87.1SiO$_{2}$–7.5Na$_{2}$O–5.4SrO glass (mol%) by ML-r2SCAN+rVV10 (remark: a learned potential made the glass) → dens. 2.40 g/cm³
thallium (0001) in contact with Zr-ended strontium zirconate (010) (orthorhombic perovskite type) by ML-r2SCAN+rVV10 with HSE06 band edges → n-SBH 1.75 eV
magnesium sulfide MgS in P6$_{3}$mc, magnesium vacancy diffusion, ion charge: 2, path: the easiest by ML-r2SCAN on a learned potential's paths → E$_{mig}$ 0.81 eV
SmSF in P4/nmm, 300 K by ML-r2SCAN meta-GGA → phonon thermal conductivity of the isotopically pure crystal 5.5 W/mK
silver zinc gallium sulfide Ag$_{2}$ZnGa$_{2}$S$_{5}$ in Cm, gallium antisite on the zinc site ($\mathrm{Ga_{Zn}}$), growth conditions giving the lowest defect formation energy by ML-r2SCAN with HSE06 band edges (remark: further charges may be stable) → energy of defect formation with the Fermi level at the gap centre 0.17 eV
film of PtGa on a-Al$_{2}$O$_{3}$ by ML-r2SCAN meta-GGA (remark: a learned potential made the glass) → unrelaxed interfacial separation energy per unit area 1.02 J/m2
Al2O3 in Pbca, Ti on O's site by ML-HSE06 hybrid DFT (remark: further charges may be stable) → ε(+1/0) − E$_{v}$ 4.72 eV
film of IrV on a-SiO$_{2}$ by ML-r2SCAN meta-GGA (remark: a learned potential made the glass) → unrelaxed interfacial separation energy per unit area 1.58 J/m2
Sr$_{27}$S$_{56}$Te$_{17}$ glass by ML-r2SCAN+rVV10 (remark: a learned potential made the glass) → dens. 4.08 g/cm³
MgY2Ge4O12 in Cmme, neutral O vacancy, O-rich by ML-HSE06 hybrid DFT → formation energy 3.55 eV
ordered Cd$_{0.5}$Zn$_{0.5}$S in P$\bar{4}$m2, nitrogen at the sulfur position ($\mathrm{N_{S}}$) by ML-r2SCAN with HSE06 band edges (remark: further charges may be stable) → ε(0/-1) − E$_{v}$ 0.60 eV
LaGa$_{2}$/silicon (001) Schottky junction by ML-r2SCAN with HSE06 band edges (remark: this method failed a lab check) → n-SBH 0.22 eV
calcium yttrium zirconium oxide CaY$_{2}$ZrO$_{6}$ in R3, technetium at the calcium position ($\mathrm{Tc_{Ca}}$) by ML-DD-RSH-CAM (remark: further charges may be stable) → ε(0/-1) − E$_{v}$ 6.41 eV
interface of MgS$_{1-x}$Te$_{x}$ (x = 0.125) with ZnSe$_{1-x}$Te$_{x}$ (x = 0.1875), strained to Ge (110) by ML-HSE06 with spin–orbit coupling (remark: this method failed a lab check) → band offset CBM(ZnSe$_{0.8125}$Te$_{0.1875}$) − CBM(MgS$_{0.875}$Te$_{0.125}$) -0.43 eV
Y5In10GaIr4 in P1 by ML-r2SCAN meta-GGA → free-carrier plasma frequency 2.79 eV
ZrGeTe4 in Cmc21, Ge vacancy, in the growth that favours it most by ML-r2SCAN+rVV10 with HSE06 band edges (remark: further charges may be stable) → energy of defect formation with the Fermi level at the gap centre 1.08 eV
Hf$_{0.81}$Zr$_{0.13}$Al$_{0.06}$O$_{1.558}$N$_{0.275}$ glass by ML-r2SCAN with HSE06's shift (remark: a learned potential made the glass; this method failed a lab check) → predicted Tauc optical gap 4.07 eV
Ra2CrNbO6 in P1 by ML-r2SCAN+U (remark: without LO-TO splitting) → top zone-centre optical mode 762 1/cm
cesium sodium copper chloride Cs$_{2}$NaCuCl$_{6}$ in Fm$\bar{3}$m by ML-HSE06 hybrid DFT → predicted energy gap 1.50 eV
R$\bar{3}$m Sr$_{3}$P$_{2}$O$_{8}$ (0001) with a P6$_{3}$/mcm Sc$_{5}$Ge$_{3}$ (10$\bar{1}$0) overlayer by ML-r2SCAN+rVV10 with HSE06 band edges (remark: this method failed a lab check) → n-SBH 1.78 eV
Na3LiCoTeO6 in C2 by ML-r2SCAN+U → bulk modulus B$_{0}$ 89 GPa
zirconium silicon sulfide contact to monolayer WSSe (S side down) by ML-r2SCAN+rVV10 with HSE06 band edges (remark: this method failed a lab check) → n-SBH 0.88 eV
intermetallic CaRh$_{3}$Ru in I4mm, (105) facet by ML-DFT (PBEsol) → specific surface energy 1.89 J/m2
amorphous Ga76Sr24 oxide by an ML model of a learned potential → dens. 4.22 g/cm³